Neural-network predictions for materials that may not exist.

ML-HSE06 run on C2H8Cl2N4O2Zn (P3) finished: estimated band gap = 6.2 eV
ML-HSE06 run on Na3HfV2S6 (C2/m, #12) finished: estimated band gap = 1.0 eV
ML-GW (G₀W₀@r2SCAN) run on BaTaO2N (P1, #1) finished: estimated band gap = 2.5 eV
ML-HSE06 run on KLuZnS3 (Cmcm, #63) finished: estimated band gap = 3.7 eV
ML-HSE06 with spin-orbit coupling run on Mg2Nb2O7 (Fd-3m, #227) finished: estimated band gap = 3.1 eV
ML-HSE06 run on Zr6InSn6B2Se18 (C2/m, #12) finished: estimated band gap = 0.0 eV
ML-HSE06 with spin-orbit coupling run on Hg4GeS6 (Cc) finished: estimated band gap = 1.1 eV
ML-HSE06 run on Al72PoO71N24 (Cm, #8) finished: estimated band gap = 3.2 eV
ML-HSE06 run on LaZrScTeO8 (P-1, #2) finished: estimated band gap = 4.9 eV
ML-HSE06 run on C11H14N4O9 (P2_1, #4) finished: estimated band gap = 3.9 eV
ML-HSE06 run on ZrZn3P (P6_3/mmc, #194) finished: estimated band gap = 0.0 eV
ML-HSE06 run on LaAgRh3 (Cmcm, #63) finished: estimated band gap = 0.0 eV
ML-HSE06 run on Mg8Se2S5Cl2 (P2_1, #4) finished: estimated band gap = 4.2 eV
ML-HSE06 run on RbInAs2O7 (P-1, #2) finished: estimated band gap = 4.8 eV
ML-HSE06 run on NiPtO4 (C2, #5) finished: estimated band gap = 1.1 eV
ML-HSE06 run on Fr2KLuI6 (Fm-3m, #225) finished: estimated band gap = 4.6 eV